Estimates from a network trained on simulations for real and hypothetical materials

When melt-quenched amorphous GeSbTeSe (atomic ratio Ge:Sb:Te:Se = 16:26:25:33) is calculated with ML-r²SCAN (remark: a learned potential made the glass), the static dielectric constant is 27.3. When La2AgAlS5 (space group Cmc2_1) is calculated with ML-r²SCAN, the static permittivity is 18.7. We ran ML-r²SCAN on the (010) surface of Ca2TeO5 (space group Cmcm) and found that its ionization energy is 6.28 eV. We ran ML-HSE on the (101) surface of CaAs2O6 (space group C2/c) (from the bulk band edges) and found that its ionization energy is 8.92 eV.